# Properties predicted by machine learning for materials that may not exist (not simulated directly)

an ML model of a dielectric-dependent hybrid with spin–orbit coupling predicts that the β-(Al₀.₇₅In₀.₂₅)₂O₃–β-Al₀.₅In₀.₂₅Ga₁.₂₅O₃ heterointerface on β-Al₀.₅Ga₁.₅O₃(001) (remark: this method failed a lab check) has a hole barrier from the first layer into the second of -0.30 eV.
an ML model of a dielectric-dependent hybrid with spin–orbit coupling predicts that the KTaO₃–Y₀.₅Bi₀.₅ScO₃ heterointerface on SrZr₀.₇₅Sn₀.₂₅O₃(001) (remark: this method failed a lab check) has a hole barrier from the first layer into the second of -0.56 eV.
an ML model of a dielectric-dependent hybrid with spin–orbit coupling gives the β-(Al₀.₇₅In₀.₂₅)₂O₃–β-AlIn₀.₅Ga₀.₅O₃ heterointerface on β-Al₀.₂₅Ga₁.₇₅O₃(001) (remark: this method failed a lab check) a hole barrier from the first layer into the second of -0.31 eV.
an ML model of a dielectric-dependent hybrid with spin–orbit coupling predicts that the KTa₀.₇₅Nb₀.₂₅O₃–KTa₀.₂₅Nb₀.₇₅O₃ heterointerface on SrSnO₃(001) (remark: this method failed a lab check) has a hole barrier from the first layer into the second of -0.10 eV.
an ML model of a dielectric-dependent hybrid with spin–orbit coupling gives the K₀.₅Ag₀.₅Nb₀.₇₅Sb₀.₂₅O₃–BaSn₀.₅Ti₀.₅O₃ heterointerface on PbZrO₃(001) (remark: this method failed a lab check) a hole barrier from the first layer into the second of 0.36 eV.
an ML model of a dielectric-dependent hybrid with spin–orbit coupling gives the SrZr₀.₇₅Hf₀.₂₅O₃–BaZr₀.₇₅Hf₀.₂₅O₃ heterointerface on BaSnO₃(001) (remark: this method failed a lab check) a hole barrier from the first layer into the second of -0.08 eV.
an ML model of a dielectric-dependent hybrid with spin–orbit coupling predicts that the Ba₀.₅Sr₀.₅HfO₃–NaSbO₃ heterointerface on PrScO₃(001) (remark: this method failed a lab check) has a hole barrier from the first layer into the second of 0.09 eV.
an ML model of a dielectric-dependent hybrid with spin–orbit coupling gives the KTaO₃–BiYO₃ heterointerface on AgNbO₃(001) (remark: this method failed a lab check) a hole barrier from the first layer into the second of -1.30 eV.
an ML model of a dielectric-dependent hybrid with spin–orbit coupling gives the YInO₃–LaScO₃ heterointerface on Sr₀.₅Pb₀.₅ZrO₃(001) (remark: this method failed a lab check) a hole barrier from the first layer into the second of 0.14 eV.
an ML model of a dielectric-dependent hybrid with spin–orbit coupling gives Sr0.5Pb0.5HfO3/K0.5Ag0.5NbO3 on SrSnO3(001) (remark: this method failed a lab check) a hole barrier from the first layer into the second of 0.52 eV.
an ML model of a dielectric-dependent hybrid with spin–orbit coupling gives the LaSc₀.₇₅Lu₀.₂₅O₃–Sr₀.₅Pb₀.₅ZrO₃ heterointerface on PrScO₃(001) (remark: this method failed a lab check) a hole barrier from the first layer into the second of -0.62 eV.
an ML model of a dielectric-dependent hybrid with spin–orbit coupling gives the β-(Al₀.₇₅Ga₀.₂₅)₂O₃–β-(Al₀.₆₂₅Ga₀.₃₇₅)₂O₃ heterointerface on β-Ga₂O₃(001) (remark: this method failed a lab check) a hole barrier from the first layer into the second of -0.08 eV.
an ML model of a dielectric-dependent hybrid with spin–orbit coupling gives β-Al1.5In0.25Ga0.25O3/β-Al0.75Ga1.25O3 on β-Al0.25Ga1.75O3(−201) (remark: this method failed a lab check) a hole barrier from the first layer into the second of -0.04 eV.
an ML model of a dielectric-dependent hybrid with spin–orbit coupling predicts that PbHfO3/SrGeO3 on Ba0.5Pb0.5TiO3(001) (remark: this method failed a lab check) has a hole barrier from the first layer into the second of 0.68 eV.
an ML model of a dielectric-dependent hybrid with spin–orbit coupling predicts that the BaSnO₃–LaSc₀.₅In₀.₅O₃ heterointerface on NaTa₀.₇₅Sb₀.₂₅O₃(001) (remark: this method failed a lab check) has a hole barrier from the first layer into the second of -0.79 eV.
an ML model of a dielectric-dependent hybrid with spin–orbit coupling predicts that the AgNbO₃–Ca₀.₅Pb₀.₅ZrO₃ heterointerface on PrScO₃(001) (remark: this method failed a lab check) has a hole barrier from the first layer into the second of -0.28 eV.